Calculated results with some random noise added

α-quartz silicon(IV) oxide, Mg$_{Si}$–Ge$_{Si}$ | approximate HSE06 (remark: the host may rearrange around Mg_Si(0)) | binding energy (positive if they attract) (between neutral defects) 0.11 eV
wurtzite aluminium nitride, Zn$_{Al}$–Ti$_{Al}$ | approximate HSE06 | transition level above valence band (+1/0) 0.35 eV
4H-carborundum, vacancy-mediated B diffusion on the C sublattice, 1+ charge state | approximate HSE06 | migration barrier (within the (0 0 1) plane) 5.24 eV
elemental silicon-I, N$_{Si}$–Al$_{Si}$ | approximate HSE06 | binding energy (positive if they attract) (Al_Si(-1) + N_Si(+1) → Al_Si–N_Si(0)) 1.68 eV
orthorhombic yttrium(III) fluoride, Br interstitial migration, 1- charge state | approximate HSE06 | migration barrier (within the (1 0 0) plane) 0.97 eV
β-gallium sesquioxide [#12], N$_{O}$–Hf$_{Ga}$ | approximate HSE06 | binding energy (positive if they attract) (Hf_Ga(+1) + N_O(-1) → Hf_Ga–N_O(0)) 0.37 eV
ordered Hf$_{0.5}$Zr$_{0.5}$O$_2$ [#7], Ga$_{Hf}$–Ga$_{Hf}$, ordered alloy structure | approximate HSE06 (remark: some electrons of Ga_Hf–Ga_Hf(-4) may be the host's own; some electrons of Ga_Hf(-3) may be the host's own; the host may rearrange around Ga_Hf(-3)) | binding energy (positive if they attract) (Fermi level at the conduction band's bottom) -0.29 eV
zinc-blende SiGe [F-43m], Sn on Ge's site next to a vacancy of Si, an ordered alloy | approximate HSE06 | transition level above valence band (-1/-2) 0.42 eV